Estimated by a model fitted to DFT

zinc telluride in F-43m, Ru interstitial migration, zinc-blende, +1 charge state; ML-HSE; migration barrier 0.84 eV
GeO2 in P3121, B migration by the interstitial mechanism, α-quartz, charge +1; estimated r²SCAN; migration barrier 1.81 eV
c-silicon, complex formed by Cr at an interstitial site and Fe at an interstitial site (Cr<sub>i</sub>–Fe<sub>i</sub>); ML-predicted HSE; binding energy (positive if they attract) (between neutral defects) 0.56 eV
monoclinic HfO2 in P21/c, Ag on Hf's site next to As on Hf's site; ML-estimated HSE; binding energy (positive if they attract) (Ag_Hf(-1) + As_Hf(+1) → Ag_Hf–As_Hf(0)) 0.83 eV
cubic Y2O3 in Ia-3, Al on Y's site next to interstitial Na; ML-estimated HSE; binding energy (positive if they attract) (Al_Y(-1) + Na_i(+1) → Al_Y–Na_i(0)) 0.8 eV
corundum (alumina), complex formed by a Lu dopant on an Al site and a Si dopant on an Al site (Lu<sub>Al</sub>–Si<sub>Al</sub>); ML-HSE; binding energy (positive if they attract) (Lu_Al(0) + Si_Al(+1) → Lu_Al–Si_Al(+1)) 0.11 eV
w-aluminum nitride, complex formed by a N-site vacancy and a N-site vacancy (V<sub>N</sub>–V<sub>N</sub>); ML-estimated HSE; binding energy (positive if they attract) (v_N(-1) + v_N(0) → v_N–v_N(-1)) 1.25 eV
zinc-blende GaP in F-43m, interstitial Be next to interstitial Li; ML-HSE; binding energy (positive if they attract) (between neutral defects) 0.37 eV
rutile tin dioxide in P4<sub>2</sub>/mnm, complex formed by a Ca dopant on a Sn site and a Si dopant on a Sn site (Ca<sub>Sn</sub>–Si<sub>Sn</sub>); ML-estimated HSE (remark: shallow levels aren't counted); transition level below conduction band (0/-1) 1.76 eV
BAs in F-43m, Ti migration by the interstitial mechanism, zinc-blende, charge +4; ML-HSE; migration barrier 2.9 eV
β-silicon nitride, complex formed by Cr at an interstitial site and Li at an interstitial site (Cr<sub>i</sub>–Li<sub>i</sub>); surrogate HSE (remark: shallow levels aren't counted); transition level below conduction band (+2/+1) 3.2 eV
beta-gallium oxide, complex formed by a Ti dopant on a Ga site and K at an interstitial site (Ti<sub>Ga</sub>–K<sub>i</sub>); surrogate HSE; binding energy (positive if they attract) (between neutral defects) 0.07 eV
titanium disilicide in Fddd, diffusion of the H<sub>Ti</sub>-V<sub>Ti</sub> complex, C54; ML-r²SCAN; migration barrier 2.53 eV
aluminum arsenide in F-43m, diffusion of the Mo<sub>Al</sub>-V<sub>Al</sub> complex, zinc-blende, -2 charge state; surrogate r²SCAN; migration barrier 2.15 eV
anatase titanium dioxide, complex formed by a Si dopant on a Ti site and a Si dopant on a Ti site (Si<sub>Ti</sub>–Si<sub>Ti</sub>); ML-HSE (remark: shallow levels aren't counted); transition level above valence band (+2/+1) 0.73 eV
magnesium oxide in Fm-3m, complex formed by an As dopant on a Mg site and a Fe dopant on a Mg site (As<sub>Mg</sub>–Fe<sub>Mg</sub>); estimated HSE; binding energy (positive if they attract) (Fermi level at the conduction band's bottom) 0.65 eV
zinc-blende ZnSe in F-43m, complex formed by a Sn dopant on a Zn site and an Y dopant on a Zn site (Sn<sub>Zn</sub>–Y<sub>Zn</sub>); ML-predicted HSE; binding energy (positive if they attract) (between neutral defects) 0.19 eV
bixbyite In2O3 in Ia-3, F on O's site next to interstitial Cu; ML-HSE (remark: shallow levels aren't counted); transition level above valence band (+3/+2) 1.03 eV
A-lanthanum oxide, complex formed by a Fe dopant on a La site and F at an interstitial site (Fe<sub>La</sub>–F<sub>i</sub>); ML-predicted HSE (remark: shallow levels aren't counted); transition level above valence band (+1/0) 0.77 eV
tantalum in Im-3m, diffusion of the Se<sub>Ta</sub>-V<sub>Ta</sub> complex, bcc; estimated r²SCAN; migration barrier 1.11 eV
cubic diamond (carbon), complex formed by substitutional Sn and substitutional Zn (Sn<sub>C</sub>–Zn<sub>C</sub>); estimated HSE (remark: shallow levels aren't counted); transition level above valence band (-1/-2) 4.85 eV
wurtzite beryllium oxide, complex formed by H at an interstitial site and Na at an interstitial site (H<sub>i</sub>–Na<sub>i</sub>); estimated HSE (remark: shallow levels aren't counted); transition level above valence band (+2/0) 4.54 eV
HZO in Pc, complex formed by a Si dopant on a Hf site and Co at an interstitial site (Si<sub>Hf</sub>–Co<sub>i</sub>), compositionally ordered alloy; surrogate HSE; binding energy (positive if they attract) (Fermi level at mid-gap) 1.07 eV
4H-SiC in P63mc, Re on C's site next to a vacancy of Si; ML-estimated HSE (remark: shallow levels aren't counted); transition level above valence band (0/-1) 2.07 eV